These notes report only estimates from a machine-learned model of what the named methods would give, not calculations or measurements. Some random noise has been added.

At the ML-predicted HSE level, the pairing energy (neutral pair from neutral constituents, energy released on pairing) for interstitial F next to interstitial Hf in zinc-blende SiGe (F-43m, an ordered alloy) is 1.37 eV.
The binding energy (positive if they attract) (between neutral defects) obtained with ML-predicted HSE for Ag on Si's site next to interstitial Al in zinc-blende SiGe (F-43m, an ordered alloy) is about 2.8 eV.
Applied to a single Ru interstitial added to the vacancy-centred C4V cluster in α-Ge, ML-predicted HSE gives the trapping energy (energy released when the neutral cluster binds one more neutral interstitial) as about 2.7 eV.
We consider Bi on O's site next to Se on O's site in rutile GeO2 (P42/mnm), for which the ML-predicted HSE binding energy (positive if they attract) (between neutral defects) is 0.3 eV.
Applied to C on Zn's site next to Nb on Zn's site in zinc-blende ZnSe (F-43m), ML-predicted HSE gives the binding energy of the complex for neutral pair from neutral constituents (positive if bound) as 0.9 eV.
Evaluating the segregation energy (minimum dopant energy over interface sites minus its energy within the semiconductor) for the Co interstitial at the interface between Ca0.8Ge0.2O1.2 and SiGe(100) (remark: an idealized interface; a learned potential made the glass) with ML-predicted r²SCAN gives 0.0 eV.
The ML-predicted HSE value of the pair binding energy (positive if bound) for neutral defects for a calcium dopant on a tungsten site neighboring interstitial scandium in 2H-tungsten(IV) sulfide (No. 194) is 1.8 eV.
Here the overall cluster binding energy (all species neutral, positive when more stable than the fully separated parts) for a cluster of two Bi and two Ga substituted next to a vacancy in diamond-cubic Ge (Fd-3m) is given by ML-predicted HSE as 4.3 eV.
Density functional theory with ML-predicted r²SCAN puts the segregation energy for substitutional Be at an interface site in the TaN/Ge(111) stack (remark: an idealized interface) at about -0.78 eV.
Property: segregation energy (dopant energy at the best interface site minus that inside the semiconductor); system: a single Ga atom replacing Ge located at the Ge(100)/CoSi boundary (remark: an idealized interface); ML-predicted r²SCAN value: -0.9 eV.
For a Mn_Ga-Sc_i pair in zinc-blende GaSb, ML-predicted HSE gives the binding energy of the complex (neutral defects, isolated defects minus complex) as 1.3 eV.
For the interface between Ru(0001) and β-YF3-type YF3(001) containing 6.9 atoms/nm² of S (remark: this method failed a lab check: a work of adhesion's change between two substrates), ML-predicted r2SCAN+rVV10 gives the work of separation (relaxed separated slabs minus the joined interface, per unit area, with the impurity on its preferred side) as about 0.37 J/m2.
As for N$_\text{i}$–Ta$_\text{i}$ in 4H-SiC (P6$_{3}$mc), the binding energy E$_{b}$ (neutral pair from neutral constituents, energy released on pairing) with ML-predicted HSE comes out at about 3.3 eV.
For a system consisting of Ni on Ti's site next to Sn on Ti's site in tetragonal SrTiO3 (I4/mcm), the ML-predicted HSE binding energy (positive if they attract) (between neutral defects) is 0.3 eV.
Property: impurity-modified work of separation; system: the Be(0001)/B-terminated aluminium diboride-type TaB2(0001) stack with S at 1/2 monolayer coverage between the layers (remark: not checked against measurements); ML-predicted r²SCAN value: 0.82 J/m2.
The ML-predicted HSE value of the complex binding energy (sum of the two neutral formation energies minus that of the neutral pair) for substitutional Cu on the W site and an extra Ru atom on the monolayer side by side in 1L WS2 is about 4.22 eV.
With exchange and correlation described by ML-predicted r²SCAN, the relaxed work of separation (cost per unit area of detaching the film, with the impurity on the more favourable face) for a layer of Cu(111) on a substrate of rock salt-type ZrN(110) with Cl at 3.4 atoms per nm² sandwiched between them (remark: not checked against measurements) is 0.09 J/m2.
Property: incremental binding energy (separate cluster and interstitial minus the combined complex, all neutral); system: the defect in diamond cubic Si (Fd-3m) made by adding a single Au interstitial to a vacancy with two Al on neighbouring lattice sites; ML-predicted HSE value: 4.93 eV.
